the InAlAs (In content 37.5%)/In0.5Ga0.5As0.8125P0.1875 heterojunction, (001) orientation, at the in-plane lattice constant of In0.375Al0.625As was studied in ML-HSE06 + spin-orbit coupling (remark: this method failed a lab check), where its conduction band step from In0.375Al0.625As to In0.5Ga0.5As0.8125P0.1875 equals -0.59 eV. the Cd0.1875Mg0.8125S0.6875Te0.3125/Hg0.375Zn0.0625Mg0.5625Se heterojunction, (001) orientation, at the in-plane lattice constant of ZnSe was studied in ML-HSE06 + spin-orbit coupling (remark: this method failed a lab check), where its conduction band step from Cd0.1875Mg0.8125S0.6875Te0.3125 to Hg0.375Zn0.0625Mg0.5625Se equals -0.96 eV. Within ML-HSE06 + spin-orbit coupling, the SiGe (Ge content 96.875%)/In0.4375Ga0.5625As0.125P0.875 heterojunction, (001) orientation, at the in-plane lattice constant of Si (remark: this method failed a lab check) is found to have a conduction band step from Si0.03125Ge0.96875 to In0.4375Ga0.5625As0.125P0.875 of 0.03 eV. the In0.1875Al0.125Ga0.6875As/Hg0.5Zn0.1875Mg0.3125S0.1875Se0.8125 heterojunction, (001) orientation, at the in-plane lattice constant of In0.875Ga0.125As was studied in ML-HSE06 + spin-orbit coupling (remark: this method failed a lab check), where its conduction band step from In0.1875Al0.125Ga0.6875As to Hg0.5Zn0.1875Mg0.3125S0.1875Se0.8125 equals -0.24 eV. Within ML-HSE06 + spin-orbit coupling, the GaAsSb (Sb content 62.5%)/Al0.6875Ga0.3125As0.625Sb0.375 heterojunction, (110) orientation, at the in-plane lattice constant of GaP (remark: this method failed a lab check) is found to have a conduction band step from GaAs0.375Sb0.625 to Al0.6875Ga0.3125As0.625Sb0.375 of -0.07 eV. the In0.125Al0.8125Ga0.0625N/AlGaN (Al content 12.5%) heterojunction, (10−10) orientation, at the in-plane lattice constant of AlN was studied in ML-HSE06 + spin-orbit coupling (remark: this method failed a lab check), where its conduction band step from In0.125Al0.8125Ga0.0625N to Al0.125Ga0.875N equals -0.30 eV. Within ML-HSE06 + spin-orbit coupling, the ZnCdSe (Zn content 37.5%)/Cd0.3125Mg0.6875S0.875Te0.125 heterojunction, (110) orientation, at the in-plane lattice constant of GaAs (remark: this method failed a lab check) is found to have a conduction band step from Zn0.375Cd0.625Se to Cd0.3125Mg0.6875S0.875Te0.125 of 0.58 eV. Within ML-HSE06 + spin-orbit coupling, the GaAsSb (Sb content 75%)/Zn0.5625Cd0.3125Mg0.125Se heterojunction, (001) orientation, at the in-plane lattice constant of GaSb (remark: this method failed a lab check) is found to have a conduction band step from GaAs0.25Sb0.75 to Zn0.5625Cd0.3125Mg0.125Se of 0.00 eV. the GaAsSb (Sb content 87.5%)/Al0.3125Ga0.6875As0.125Sb0.875 heterojunction, (110) orientation, at the in-plane lattice constant of GaP was studied in ML-HSE06 + spin-orbit coupling (remark: this method failed a lab check), where its conduction band step from GaAs0.125Sb0.875 to Al0.3125Ga0.6875As0.125Sb0.875 equals -0.01 eV. the AlGaAs (Al content 87.5%)/InAlP (In content 12.5%) heterojunction, (001) orientation, at the in-plane lattice constant of AlAs was studied in ML-HSE06 + spin-orbit coupling (remark: this method failed a lab check), where its conduction band step from Al0.875Ga0.125As to In0.125Al0.875P equals -0.38 eV. the InAlN (In content 31.25%)/AlGaN (Al content 81.25%) heterojunction, (0001) orientation, at the in-plane lattice constant of Al0.1875Ga0.8125N was studied in ML-HSE06 + spin-orbit coupling (remark: this method failed a lab check), where its conduction band step from In0.3125Al0.6875N to Al0.8125Ga0.1875N equals 1.29 eV. the GaAsSb (Sb content 56.25%)/In0.625Al0.375As0.625Sb0.375 heterojunction, (001) orientation, at the in-plane lattice constant of InAs was studied in ML-HSE06 + spin-orbit coupling (remark: this method failed a lab check), where its conduction band step from GaAs0.4375Sb0.5625 to In0.625Al0.375As0.625Sb0.375 equals 0.13 eV.